Machine-learning estimates, not calculations

| compound | theory | remark | ideal work of separation (W_sep) [J/m2] |
|---|---|---|---|
| Pd (111) on BaAg5 (0001) | ML-predicted r²SCAN+rVV10 | - | 3 |
| Fm-3m SnF3(100) on Immm RbO(001) | ML-predicted r²SCAN+rVV10 | - | 0.27 |
| LiTl (110) on MoN (10-10) | ML-predicted r²SCAN+rVV10 | - | 1.65 |
| SrN6 (011) on TiPtGe (110) | ML-predicted r²SCAN+rVV10 | - | 1.23 |
| Pm-3m FeNi3(111) on P-3m1 Ge2Sb2Te5(0001) | ML-predicted r²SCAN+rVV10 | this method failed a lab check: work of separation | 1.53 |
| PtTe2 (0001) on bcc W (111) | ML-predicted r²SCAN+rVV10 | - | 2.15 |
| Zr3Te (110) on MnGa (001) | ML-predicted r²SCAN+rVV10 | - | 3.67 |
| ThO2 (110) on Bi2Al4O9 (010) | ML-predicted r²SCAN+rVV10 | - | 0.9 |
| YMg (110) on tetragonal MoO2 (001) | ML-predicted r²SCAN+rVV10 | - | 2.81 |
| R-3m Bi3Se4(0001) on P63/mmc Re(10-10) | ML-predicted r²SCAN+rVV10 | - | 2.73 |
| SrTiO3 (110) on BaSrTi2O6 (100) [perovskite (110)] | ML-predicted r²SCAN+rVV10 | - | 2.87 |
| TaO2 (100) on Mg2Sn (111) | ML-predicted r²SCAN+rVV10 | this method failed a lab check: work of separation | 1.01 |